# Learned estimates of DFT results for real and hypothetical materials (not calculations)

Cd$_2$SeTe (001)–PdTe interface
functional: ML-r2SCAN
interface energy: 0.60 J/m²